Estimates, from a fitted model

Columns: ML-estimated formation enthalpy [eV/atom]; ML-estimated hardness [GPa]
LaCu5 -0.13 3.66
Co2In 0.06 3.77
AgCl3 -0.34 0.51
CoPb 0.14 4.29
Cs6Nd2ScBr3Cl12 -2.42 0.71
VHg0.04S1.003 -1.12 4.77
KSePO2 -1.88 1.68
Ho2WO6 -3.28 7.4
Pmma AlAu2 -0.34 2.74
strontium nitride -0.70 3.45
RbBaH3 -0.47 1.31
Na2Cd3S3Te -0.88 1.04
Hg3Pb2I2Br8 -0.66 0.387
Ti6As -0.39 6.6
Ag2CePt -0.48 2.43
BrH2 -0.22 0.59